Estimated by a model fitted to DFT

| crystal | symmetry | system | theory | remark | result |
|---|---|---|---|---|---|
| wurtzite GaN | P63mc | Si on the N sublattice paired with one C atom in place of a host N atom at nearest-neighbour distance | ML-estimated HSE06 | shallow levels aren't counted | CBM-referenced depth of ε(-1/-2) 0.94 eV |
| fluorite CaF2 | - | one C atom in an interstitial position next to the Si-on-Ca substitution | ML-HSE06 | - | charge-conserving binding energy for Si_Ca(-1) + C_i(-1) → Si_Ca–C_i(-2) 2.3 eV |
| β-Si3N4 | - | Y on the Si sublattice as a nearest neighbour of an interstitial Li atom | estimated HSE06 | shallow levels aren't counted | 0/-2 charge-state transition energy above the VBM 5.16 eV |
| bixbyite In2O3 | Ia-3 | copper substituting for indium next to substitutional gallium on the indium sublattice | ML-HSE06 | - | binding energy (positive if they attract) (Fermi level at mid-gap) 0.11 eV |